Surrogate-model predictions

{"compound": "C40 TaGe2(10-11) with a trigonal Ti6O(10-10) overlayer", "method": "surrogate r2SCAN+rVV10", "interfacial work of separation [J m⁻²]": 4.5}
{"compound": "L12 VRh3(111) with a fcc Pt(111) overlayer", "method": "surrogate r2SCAN+rVV10", "interfacial work of separation [J m⁻²]": 4.9}
{"compound": "rhombohedral RbLaSe2(11-20) with a tetragonal BaSe3(100) overlayer", "method": "surrogate r2SCAN+rVV10", "interfacial work of separation [J m⁻²]": 0.5}
{"compound": "tetragonal Ba2PbO4(110) with a rhombohedral PdCoO2(0001) overlayer", "method": "surrogate r2SCAN+rVV10", "remark": "this method failed a lab check: work of separation", "interfacial work of separation [J m⁻²]": 2.4}
{"compound": "cubic YP(100) with a CsCl-type ThTe(110) overlayer", "method": "surrogate r2SCAN+rVV10", "interfacial work of separation [J m⁻²]": 1.1}
{"compound": "I4/m Ti5Te4(100) on I41/amd YSi2(101)", "method": "surrogate r2SCAN+rVV10", "interfacial work of separation [J m⁻²]": 0.9}
{"compound": "tetragonal MnIr(101) with a hexagonal Mg(0001) overlayer", "method": "surrogate r2SCAN+rVV10", "interfacial work of separation [J m⁻²]": 2.8}
{"compound": "tetragonal MoO2(100) with a cubic Laves phase HfMo2(110) overlayer", "method": "surrogate r2SCAN+rVV10", "interfacial work of separation [J m⁻²]": 3.6}
{"compound": "Pnma TiB(101) on P6/mmm TiB2(0001)", "method": "surrogate r2SCAN+rVV10", "interfacial work of separation [J m⁻²]": 6.6}
{"compound": "tetragonal WSi2(101) with a B2 YAg(110) overlayer", "method": "surrogate r2SCAN+rVV10", "interfacial work of separation [J m⁻²]": 3}
{"compound": "P63/mmc TaS2(0001) on Fd-3m MgAl2O4(110)", "method": "surrogate r2SCAN+rVV10", "remark": "this method failed a lab check: work of separation", "interfacial work of separation [J m⁻²]": 0.4}
{"compound": "cubic Laves phase NdPt2(110) with a B2 TiTc(110) overlayer", "method": "surrogate r2SCAN+rVV10", "interfacial work of separation [J m⁻²]": 3.9}
{"compound": "orthorhombic BaB2Se6(001) with a cubic SiC2N4(110) overlayer", "method": "surrogate r2SCAN+rVV10", "interfacial work of separation [J m⁻²]": 0.2}
{"compound": "orthorhombic K2Se3(010) with a cubic ThN(100) overlayer", "method": "surrogate r2SCAN+rVV10", "remark": "this method failed a lab check: work of separation", "interfacial work of separation [J m⁻²]": 2.6}
{"compound": "cubic RuAl(110) with a tetragonal Co2B(110) overlayer", "method": "surrogate r2SCAN+rVV10", "interfacial work of separation [J m⁻²]": 4.4}
{"compound": "tetragonal CaHI(001) with a cubic Co2MnGa(100) overlayer", "method": "surrogate r2SCAN+rVV10", "remark": "this method failed a lab check: work of separation", "interfacial work of separation [J m⁻²]": 0.6}
{"compound": "tetragonal TiGa3(112) with a fcc Pt(100) overlayer", "method": "surrogate r2SCAN+rVV10", "interfacial work of separation [J m⁻²]": 4.5}
{"compound": "cubic Si(111) with a tetragonal Nb5Te4(100) overlayer", "method": "surrogate r2SCAN+rVV10", "remark": "this method failed a lab check: work of separation", "interfacial work of separation [J m⁻²]": 1.1}
{"compound": "monoclinic NbAs2(001) with an orthorhombic V2C(010) overlayer", "method": "surrogate r2SCAN+rVV10", "interfacial work of separation [J m⁻²]": 3.9}
{"compound": "triclinic HfZrO4(001) [baddeleyite (001)] with a tetragonal CaMoO4(001) overlayer", "method": "surrogate r2SCAN+rVV10", "interfacial work of separation [J m⁻²]": 2.3}
{"compound": "tetragonal MoSi2(001) with a hexagonal TaSi2(10-10) overlayer", "method": "surrogate r2SCAN+rVV10", "interfacial work of separation [J m⁻²]": 3.2}
{"compound": "tetragonal MoO2(101) with an orthorhombic SrSn(010) overlayer", "method": "surrogate r2SCAN+rVV10", "interfacial work of separation [J m⁻²]": 1.8}
{"compound": "half-Heusler TaRuSb(110) with a cubic Mg3NF3(100) overlayer", "method": "surrogate r2SCAN+rVV10", "interfacial work of separation [J m⁻²]": 1.1}
{"compound": "hexagonal AgCoO2(10-10) with a cubic InAs(110) overlayer", "method": "surrogate r2SCAN+rVV10", "interfacial work of separation [J m⁻²]": 0.8}
{"compound": "α-Al(100) with a WC-type MoP(10-11) overlayer", "method": "surrogate r2SCAN+rVV10", "interfacial work of separation [J m⁻²]": 3.1}
{"compound": "tetragonal MgF2(100) with a hexagonal Ru2B3(10-12) overlayer", "method": "surrogate r2SCAN+rVV10", "remark": "this method failed a lab check: work of separation", "interfacial work of separation [J m⁻²]": 0.7}
{"compound": "cubic InAs(110) with a tetragonal Ba3SiO5(112) overlayer", "method": "surrogate r2SCAN+rVV10", "interfacial work of separation [J m⁻²]": 0.5}
{"compound": "F-43m CdSe(100) on P42/mnm MgF2(100)", "method": "surrogate r2SCAN+rVV10", "interfacial work of separation [J m⁻²]": 0.3}
{"compound": "P4/mbm Ta3B2(100) on P63/mmc Mg(10-11)", "method": "surrogate r2SCAN+rVV10", "interfacial work of separation [J m⁻²]": 2.6}
{"compound": "Pm-3m Ti3AlC(100) on P-6m2 LiPd(10-10)", "method": "surrogate r2SCAN+rVV10", "interfacial work of separation [J m⁻²]": 3.3}
{"compound": "cubic K2O(111) with a cubic Si(111) overlayer", "method": "surrogate r2SCAN+rVV10", "interfacial work of separation [J m⁻²]": 0.5}
{"compound": "monoclinic ScNbO4(010) with an orthorhombic Ca2Sn(100) overlayer", "method": "surrogate r2SCAN+rVV10", "interfacial work of separation [J m⁻²]": 1.1}